Machine-learned estimates follow: all values approximate what the named method would give, and none is a calculation or measurement. Some random noise has been added.

Question: For the Sb_Si substitutional defect placed at the PtGe₂ (CaCl2 type)-on-Si (001) interface (remark: an idealized interface), what is the segregation energy (negative when the best interface site is more stable than a site inside the semiconductor) in ML-r2SCAN meta-GGA? Answer: about -1.06 eV.
We consider TiAl on SiGe (110) with Cl at an interstitial site at the interface (remark: an idealized interface), for which the ML-r2SCAN meta-GGA dopant segregation energy (best interface site relative to the semiconductor interior, negative if the interface is preferred) is -3.4 eV.
For a single Te atom replacing Ge placed at the Ir₂Si-on-Ge (111) interface (remark: an idealized interface), ML-r2SCAN meta-GGA gives the interface segregation energy (referenced to the dopant inside the semiconductor, negative if the best interface site attracts it) as -2.79 eV.
Within the ML-r2SCAN meta-GGA approximation, the minimum segregation energy (interface minus semiconductor interior, at the most favourable site) for the C_Ge substitutional defect at an interface site in the ScGe (CrB type)/Ge (111) stack (remark: an idealized interface) takes the value -0.58 eV.
The ML-r2SCAN meta-GGA result for the best-site segregation energy (interface minus semiconductor interior) of one N atom in place of a host Si atom at the interface that Si (001) forms with ScRh (remark: an idealized interface) is -2.9 eV.
Note that the ML-r2SCAN meta-GGA segregation energy (best interface site versus semiconductor bulk, negative values favour pile-up) for a substitutional N atom at the boundary between Ge (001) and a film of NiAs (remark: an idealized interface) is -2.2 eV.
Result for Ti₃Rh₅ (relaxed from COD 1523696) on Si (111) with the Mg-on-Si substitution at the interface (remark: an idealized interface), ML-r2SCAN meta-GGA level, dopant segregation energy (positive if the dopant prefers the semiconductor interior to every interface site): -3.1 eV.
In the case of an extra Ru atom between lattice sites at the interface of Ge (001) with an overlayer of Ag (remark: an idealized interface), the segregation energy from ML-r2SCAN meta-GGA is about -1.85 eV.
Density functional theory with ML-r2SCAN meta-GGA puts the segregation energy (minimum dopant energy over interface sites minus its energy within the semiconductor) for the W interstitial at the interface between Hf and Ge (110) (remark: an idealized interface) at -4.0 eV.
We report the ML-r2SCAN meta-GGA interfacial dopant segregation energy for an interface between a-SiO₁.₂₂N₀.₅₂ and Si (001) containing the Ru_i defect (remark: an idealized interface; a learned potential made the glass) as -0.7 eV.
Modelling the ScB₁₂/Si (001) interface with one F atom in an interstitial position (remark: an idealized interface) with ML-r2SCAN meta-GGA, one finds that the bulk-to-interface segregation energy is about -2.1 eV.
The ML-r2SCAN meta-GGA value of the segregation energy (dopant energy at the best interface site minus that inside the semiconductor) for a single Cr interstitial where V₃Si meets Si (110) (remark: an idealized interface) is -2.0 eV.
System: a single Ni interstitial at the boundary between SiGe (001) and a film of a-HfO₁.₂₂N₀.₅₂ (remark: an idealized interface; a learned potential made the glass); functional: ML-r2SCAN meta-GGA; interfacial segregation energy: about -0.6 eV.
In this work, the bulk-to-interface segregation energy for a single C interstitial located at the Si (001)/a-Zr₀.₇La₀.₃O₁.₈₅ boundary (remark: an idealized interface; a learned potential made the glass) at the ML-r2SCAN meta-GGA level is -1.0 eV.
